Output of a DFT surrogate for known or invented materials:

ML-r²SCAN with HSE06's shift run on amorphous Si75Al25 oxynitride with 77% N (remark: a learned potential made the glass; this method failed a lab check) finished: predicted Tauc gap = 4.79 eV
ML-HSE06 hybrid DFT run on a-Zr–Al–O–N (27.7 at.% Zr, 7.8 at.% Al, 59.3 at.% O and 5.2 at.% N) (remark: a learned potential made the glass) finished: predicted gap with tail states = 4.09 eV
ML-r²SCAN+rVV10 run on Ge3S16Si4SnSr4 (C2/c), 300 K finished: isotopically pure lattice thermal conductivity = 0.66 W/(m K)
ML-r²SCAN+rVV10 run on trigonal platinum diselenide (0001) covered by D03 triiron aluminide (111) (remark: this method failed a lab check) finished: work of separation = 2.09 J/m²
ML-r²SCAN+rVV10 run on a-Hf–Y–Al–O–N (21.3 at.% Hf, 15.8 at.% Y, 2.4 at.% Al, 42.4 at.% O and 18.2 at.% N) (remark: a learned potential made the glass) finished: formation energy = -3.12 eV/atom
ML-r²SCAN+rVV10 run on cadmium iodide (CdI2) (Ibam), (130) surface finished: surface energy = 0.15 J/m2
ML-r2SCAN meta-GGA run on AlSn3Ti2 (Amm2) finished: formation energy = -0.25 eV/atom
ML-HSE06 + spin-orbit coupling run on Ga0.3125Al0.6875Sb/CdSe0.1875S0.8125 heterojunction, pseudomorphic on GaSb(001) (remark: this method failed a lab check) finished: hole barrier from the first layer into the second = 1.51 eV
an ML model of the study of a defect (r²SCAN, against HSE06's band edges) run on Bi3Zr4O12F (R3), interstitial H (remark: further charges may be stable) finished: defect's formation energy in mid-gap, under the growth that favours it = 0.53 eV
ML-r²SCAN+rVV10 with HSE06 band edges run on ruthenium(0001)/TiO2-terminated cubic perovskite-structured barium titanate (001) interface finished: electron barrier = 0.16 eV
ML-r²SCAN+rVV10 run on monolayer bismuth telluride/ruthenium(11-20) interface finished: unrelaxed work of separation = 4.07 J/m²
ML-r2SCAN meta-GGA run on (-112)-oriented C9H16N2O3 surface (P-1) finished: ionization energy = 5.69 eV
ML-r2SCAN meta-GGA run on amorphous W51Mg27Zr22 (remark: a learned potential made the glass) finished: formation energy = 0.35 eV/atom
ML-r²SCAN+rVV10 with HSE06 band edges run on As2K8Te (Immm), Al at the Te position, optimal growth conditions for forming the defect (remark: further charges may be stable) finished: formation energy with Fermi level in mid gap = 1.32 eV
an ML model of the study of adsorption in HSE06+D4 (starting from r²SCAN's structures) run on Ta4O5 (P42/nmc), (201) surface finished: adsorption energy of NH3 by HSE06+D4 = -1.55 eV
ML-r²SCAN+rVV10 run on C14H18Cl4O2S2Si (C2) finished: hole mass = 12.3 m_e